Machine-learning estimates, not calculations

P6/mmm CoSn(20-21) on Pnma SrCaSn(100) | estimated r2SCAN+rVV10 (remark: this method failed a lab check: work of separation) | ideal work of separation (W_sep): 1.29 J/m2
NbRu (101)/cubic GeTe (100) stack | estimated r2SCAN+rVV10 (remark: this method failed a lab check: work of separation) | ideal work of separation (W_sep): 2.47 J/m2
AlSb (110)/AuBr (001) stack | estimated r2SCAN+rVV10 | ideal work of separation (W_sep): 0.37 J/m2
AgCl (100)/AlAs (100) stack | estimated r2SCAN+rVV10 | ideal work of separation (W_sep): 1.41 J/m2
NiGe (011)/TiTc (110) stack | estimated r2SCAN+rVV10 | ideal work of separation (W_sep): 3.58 J/m2
YSi (010)/HfSe3 (001) stack | estimated r2SCAN+rVV10 (remark: this method failed a lab check: work of separation) | ideal work of separation (W_sep): 1.98 J/m2
YGa2 (11-20)/Pt2Si (101) stack | estimated r2SCAN+rVV10 | ideal work of separation (W_sep): 3.04 J/m2
trigonal GeO2 (10-11)/MgWO4 (110) stack | estimated r2SCAN+rVV10 | ideal work of separation (W_sep): 1.41 J/m2
NbO (100)/SnO2 (100) stack | estimated r2SCAN+rVV10 (remark: this method failed a lab check: work of separation) | ideal work of separation (W_sep): 3.68 J/m2
SmRh (100)/Ag3Sn (001) stack | estimated r2SCAN+rVV10 | ideal work of separation (W_sep): 2.82 J/m2
IrSi (010)/MnSb (10-10) stack | estimated r2SCAN+rVV10 | ideal work of separation (W_sep): 2.19 J/m2
ScB12 (100)/cubic C (100) stack | estimated r2SCAN+rVV10 (remark: this method failed a lab check: work of separation) | ideal work of separation (W_sep): 5.53 J/m2
P63/mmc Ti2AlN(0001) on Fm-3m SrSe(100) | estimated r2SCAN+rVV10 (remark: this method failed a lab check: work of separation) | ideal work of separation (W_sep): 1.27 J/m2
NbB2 (0001)/YB2 (10-11) stack | estimated r2SCAN+rVV10 | ideal work of separation (W_sep): 3.65 J/m2
Ca (001) deposited on fluorite-structured BaF2 (110) | estimated r2SCAN+rVV10 (remark: this method failed a lab check: a work of adhesion's change between two substrates) | separation work: 0.61 J/m2
Ca3Ti2O7 (110)/LuPO4 (110) stack | estimated r2SCAN+rVV10 | ideal work of separation (W_sep): 0.98 J/m2
C2/m BiSe2(10-1) on P-3m1 SrZn2P2(0001) | estimated r2SCAN+rVV10 | ideal work of separation (W_sep): 0.72 J/m2
LuPd (110)/Nb2C (100) stack | estimated r2SCAN+rVV10 | ideal work of separation (W_sep): 2.98 J/m2
Pa-3 MgSe2(100) on P4/nmm SrHBr(001) | estimated r2SCAN+rVV10 | ideal work of separation (W_sep): 0.22 J/m2
TiAl (110)/Ta (100) stack | estimated r2SCAN+rVV10 | ideal work of separation (W_sep): 3.46 J/m2
CuRhO2 (10-14)/GaP (110) stack | estimated r2SCAN+rVV10 | ideal work of separation (W_sep): 1.56 J/m2
MnPd (001)/YP (100) stack | estimated r2SCAN+rVV10 | ideal work of separation (W_sep): 2.71 J/m2
Ta2B (001)/TbHg (100) stack | estimated r2SCAN+rVV10 | ideal work of separation (W_sep): 3.52 J/m2
CuAl2 (110)/Al5C3N (0001) stack | estimated r2SCAN+rVV10 (remark: this method failed a lab check: work of separation) | ideal work of separation (W_sep): 1.12 J/m2
Mg (10-10)/Sr2NI (11-20) stack | estimated r2SCAN+rVV10 (remark: this method failed a lab check: work of separation) | ideal work of separation (W_sep): 0.65 J/m2
Fe (100)/NdMg2 (100) stack | estimated r2SCAN+rVV10 | ideal work of separation (W_sep): 2.77 J/m2
Cu (111)/Cu2SnTe3 (010) stack | estimated r2SCAN+rVV10 | ideal work of separation (W_sep): 1.31 J/m2
Ga (111)/LaMg (100) stack | estimated r2SCAN+rVV10 | ideal work of separation (W_sep): 2.72 J/m2
P4/mmm CuAu(101) on F-43m GaN(100) | estimated r2SCAN+rVV10 (remark: this method failed a lab check: work of separation) | ideal work of separation (W_sep): 2.93 J/m2
CuSe2 (010)/tetragonal MoO2 (001) stack | estimated r2SCAN+rVV10 | ideal work of separation (W_sep): 0.96 J/m2
ErMg (110)/Re (10-11) stack | estimated r2SCAN+rVV10 | ideal work of separation (W_sep): 3.75 J/m2
Zr5Te4 (100)/La2Hf2O7 (110) stack | estimated r2SCAN+rVV10 (remark: this method failed a lab check: work of separation) | ideal work of separation (W_sep): 1.1 J/m2